# Approximate values from a learned model for materials that may not exist (not simulated directly)

ML-DFT (r2SCAN) predicts that La2O4 [C2/m, monoclinic] (remark: without LO-TO splitting) has a highest zone-center phonon of 889 cm⁻¹.
ML-DFT (r2SCAN) predicts that MnTi2Si3 [P6_3/mmc, hexagonal] has a formation energy of -0.59 eV per atom.
ML-DFT (r2SCAN) predicts that Ba4O3F [Pm-3m] has an estimated band gap of 0.00 eV.
ML-r2SCAN+rVV10 predicts that a TiTl5F9(121) slab [Pmc2_1, orthorhombic] has a surface energy of 0.30 J/m².
an ML model of a dielectric-dependent hybrid + spin-orbit coupling gives the LaGaO3/La0.5Bi0.5GaO3 interface, (001) orientation, at the in-plane lattice constant of SrTiO3 (remark: this method failed a lab check) an electron barrier from the first layer into the second of -0.85 eV.
ML-r2SCAN on a learned potential's paths gives Pt migration by the vacancy mechanism in Ir3Pt2P2 [P4/nmm] (path: the easiest) a migration barrier of 1.81 eV.
ML-r2SCAN+rVV10 with HSE06 band edges gives orthorhombic Zn2SnO4 (010) [spinel (110)] covered by monoclinic NbAs2 (20-1) (remark: this method failed a lab check) an electron barrier of 0.21 eV.
ML-hybrid DFT (HSE06) predicts that a-SiMgON (32.5 at.% Si, 2.1 at.% Mg, 62.2 at.% O and 3.3 at.% N) (remark: a learned potential made the glass) has an estimated gap with tail states of 5.39 eV.
ML-DFT (r2SCAN) predicts that the Ag_Sc + Sc_Ag antisite pair in ScAgS2 [I-42d, tetragonal] (charge: 0) has an energy to exchange two nearby atoms of 1.25 eV.
ML-r2SCAN+U predicts that V2MnMgO7 [C2, monoclinic] has a hole mass of 8.7 m_e.
ML-HSE06 + spin-orbit coupling predicts that the AlGaAs (Al fraction 0.875)/Si interface, (001) orientation, at the in-plane lattice constant of Si0.75Ge0.25 (remark: this method failed a lab check) has an electron barrier from the first layer into the second of -0.37 eV.
ML-DFT (r2SCAN) predicts that the neutral oxygen vacancy in Ba3SiO [Imma, orthorhombic] (O-rich) has a formation energy of 6.81 eV.
ML-DFT (r2SCAN) gives Pt3W on amorphous SiO2 (remark: a learned potential made the glass; this method failed a lab check) an effective work function of 4.86 eV.
ML-r2SCAN+rVV10 with HSE06 band edges predicts that Imma SiB3(100) on Pm-3m CsBr(100) has a valence offset (film less substrate) of 2.34 eV.
ML-r2SCAN+D4 gives the (201) surface of Ga2TeS2 [Pnma] a surface energy of 0.44 J/m².
an ML model of a learned potential predicts that SiO₂–Ta₂O₅–La₂O₃ glass (87 mol% SiO₂, 10.2 mol% Ta₂O₅, 2.8 mol% La₂O₃) has a density of 3.26 g/cm³.